Surrogate-model predictions

## Fm-3m Rh(100) on P63/mmc PtSn(10-10)
ML-r2SCAN+rVV10 results
work of separation: 3.2 J/m²